Surrogate-model predictions

R-3 Mo3Te4(10-11) on P42/mmc PtS(001)
functional: ML-r²SCAN+rVV10
remark: this method failed a lab check: work of separation
interfacial work of separation: 0.7 J/m2

cubic Ir(110)/fcc Pt(110)
functional: ML-r²SCAN+rVV10
interfacial work of separation: 6.1 J/m2